Zn₄O₉As₂ (No. 14), N substituting for As by ML-r²SCAN with HSE06 band edges (remark: further charges may be stable) → transition level above valence band (0/-1) 2.47 eV
Al₉Ti₂Ta₃O₂₅ (No. 2) by ML-r2SCAN → static dielectric constant 22.3
V6AlGe (Pm-3), (111) surface by ML-r2SCAN → work function 3.96 eV
NiSrO₃ (No. 194), Mn substituting for Ni by ML-r²SCAN with HSE06 band edges (remark: further charges may be stable) → transition level above valence band (0/-1) 2.57 eV